{"formula": "Sc18B7Sb3S7O38", "sg": "#12", "xc": "ML-DD-r2SCANH with spin-orbit coupling", "estimated band gap [eV]": 3.50}